Values estimated by a neural network (not calculations).

compound & symmetry & functional & shear modulus of elasticity [GPa] \\
\hline
Ag1 Ir1 & P4/nmm & ML-DFT (r2SCAN) & 70 \\
Fe8 Ni8 Ta1 & Pmmn & ML-DFT (r2SCAN) & 75 \\
Hf1 Mo1 O2 Te1 Zr3 & P3m1 & ML-DFT (r2SCAN) & 83 \\
Mg4 Pd1 Sn1 & C2/c & ML-DFT (r2SCAN) & 17.6 \\